Estimated by a model fitted to DFT

Pt5Se4 (001) [P21/c]/Pd2B (010) [Pnnm] / ML-r2SCAN+rVV10 / separation work 1.9 J/m²
TaTe4 (100) [P4/mcc]/VB (010) [Cmcm] / ML-r2SCAN+rVV10 / separation work 2.3 J/m²
Zr3AlN (001) [Cmcm]/Pd4Se (100) [P-421c] / ML-r2SCAN+rVV10 / separation work 4.7 J/m²
Mo2N (001) [I41/amd]/Ta2C (01-11) [P-3m1] / ML-r2SCAN+rVV10 / separation work 4.2 J/m²
SrZnO2 (001) [Pnma]/Tm2O2S (0001) [P-3m1] / ML-r2SCAN+rVV10 / separation work 1.5 J/m²
Zr2Si (101) [I4/mcm]/BPO4 (100) [I-4] / ML-r2SCAN+rVV10 (remark: this method failed a lab check: work of separation) / separation work 0.9 J/m²
P3121 IrGe4(10-10) on I41/amd Mo2N(100) / ML-r2SCAN+rVV10 / separation work 2.6 J/m²
ZrB2 (10-11) [P6/mmm]/PtCoO2 (01-12) [R-3m] / ML-r2SCAN+rVV10 / separation work 3.3 J/m²